Machine-learning estimates, not calculations

compound & method & remark & result \\
\hline
P63/mmc Zn(0001) on R-3m RbLuS2(0001) & surrogate r²SCAN+rVV10 & this method failed a lab check: work of separation & work of separation (WoS) 0.28 J/m² \\
CuZn(110)/TaB(101) interface & surrogate r²SCAN+rVV10 & this method has passed no lab check, and failed one on pairs that react & interfacial cleavage energy 3.34 J/m² \\
Co2MnSi(111)/hexagonal NbN(10-10) interface & surrogate r²SCAN+rVV10 & - & work of separation (WoS) 3.09 J/m² \\
ZnGeN2(010)/GaP(100) interface & surrogate r²SCAN+rVV10 & - & work of separation (WoS) 1.94 J/m² \\
Fm-3m LaS(100) on F-43m ZnS(110) & surrogate r²SCAN+rVV10 & this method failed a lab check: work of separation & work of separation (WoS) 0.76 J/m² \\
Pd3S(111)/Pt(100) interface & surrogate r²SCAN+rVV10 & - & work of separation (WoS) 3.53 J/m² \\
tetragonal ZrO2(001)/LaAsTe(001) interface & surrogate r²SCAN+rVV10 & - & work of separation (WoS) 0.85 J/m² \\
ZnGa2S4(100)/Cs2ZrCl6(100) interface & surrogate r²SCAN+rVV10 & - & work of separation (WoS) 0.17 J/m² \\
ScSi(111)/AlNbO4(001) interface & surrogate r²SCAN+rVV10 & this method failed a lab check: work of separation & work of separation (WoS) 0.79 J/m² \\
Pt2Si(101)/MnIr(110) interface & surrogate r²SCAN+rVV10 & - & work of separation (WoS) 3.71 J/m² \\
YbSi2(10-11)/Al(110) interface & surrogate r²SCAN+rVV10 & - & work of separation (WoS) 1.46 J/m² \\
Ti2InN(0001)/Mo2C(111) interface & surrogate r²SCAN+rVV10 & - & work of separation (WoS) 4.46 J/m² \\
NiSi2(110)/MgH2(110) interface & surrogate r²SCAN+rVV10 & this method failed a lab check: work of separation & work of separation (WoS) 0.78 J/m² \\
Ni5Ge3(100)/In(101) interface & surrogate r²SCAN+rVV10 & - & work of separation (WoS) 2.4 J/m² \\
Th(111)/MoP(0001) interface & surrogate r²SCAN+rVV10 & - & work of separation (WoS) 3.79 J/m² \\
CoAl(110)/ThO2(110) interface & surrogate r²SCAN+rVV10 & this method failed a lab check: a work of adhesion's change between two substrates & interfacial cleavage energy 1.05 J/m² \\